Estimates for ideal, clean interfaces

Within ML-estimated r2SCAN+rVV10, Fm-3m TiC(100) on C2/c Cu6Sn5(110) is found to have a work of separation per unit area of 1.75 J/m2.

Within ML-estimated r2SCAN+rVV10, P42/mnm RuO2(101) on F-43m BP(110) (remark: this method failed a lab check: work of separation) is found to have a work of separation per unit area of 3.19 J/m2.

Within ML-estimated r2SCAN+rVV10, Pnma Co2Si(100) on I222 Ag2BaSnS4(001) (remark: this method failed a lab check: work of separation) is found to have a work of separation per unit area of 2.34 J/m2.

the TiB(001) [Pnma]/Zr3Al3C5(0001) [P63/mmc] interface was studied in ML-estimated r2SCAN+rVV10, where its work of separation per unit area equals 3.26 J/m2.

Within ML-estimated r2SCAN+rVV10, Pm-3m ScAl3(111) on R-3 NaBiO3(0001) (remark: this method failed a lab check: work of separation) is found to have a work of separation per unit area of 6.24 J/m2.

Within ML-estimated r2SCAN+rVV10, P4/mbm Nb3Si2(110) on I4/mmm In(110) is found to have a work of separation per unit area of 2.71 J/m2.

the V2GaC(0001) [P63/mmc]/YAg(111) [Pm-3m] interface was studied in ML-estimated r2SCAN+rVV10, where its work of separation per unit area equals 3.1 J/m2.

the ZrSi2(021) [Cmcm]/Os(10-11) [P63/mmc] interface was studied in ML-estimated r2SCAN+rVV10, where its work of separation per unit area equals 5.03 J/m2.

Within ML-estimated r2SCAN+rVV10, the SrZrO3(110) [Pm-3m]/BaTiO3(100) [P4mm] interface is found to have a work of separation per unit area of 1.57 J/m2.

Within ML-estimated r2SCAN+rVV10, Co(0001) bonded to IrSi(011) (remark: this method has passed no lab check, and failed one on pairs that react) is found to have an interface separation energy of 3.52 J/m2.

the TaP(101) [I41md]/Mo3Si(111) [Pm-3n] interface was studied in ML-estimated r2SCAN+rVV10, where its work of separation per unit area equals 3.97 J/m2.

Rh(001) on VSi2(11−21) (C40 structure) was studied in ML-estimated r2SCAN+rVV10 (remark: this method has passed no lab check, and failed one on pairs that react), where its interface separation energy equals 5.14 J/m2.